Estimates from a network trained on simulations for real and hypothetical materials (not simulated directly).

Crystal  Symmetry  Theory  Estimated direct band gap [eV]
CuBTeSe  Cc  ML-HSE06  1.92